Output of a DFT surrogate

Y20Zn3PdRh8 (P21/c) was studied in ML-r2SCAN meta-GGA, where its plasma energy ħω_p equals 1.47 eV. Within ML-r2SCAN meta-GGA, MnSn6B3Pd21 (C2/m) is found to have a plasma energy ħω_p of 3.27 eV. Within ML-r2SCAN meta-GGA, Zn2Ga (Cmcm) is found to have a plasma energy ħω_p of 9.40 eV. Within ML-r2SCAN meta-GGA, ZrHfZnGa3Al10 (P4mm) is found to have a plasma energy ħω_p (r2SCAN) of 4.95 eV.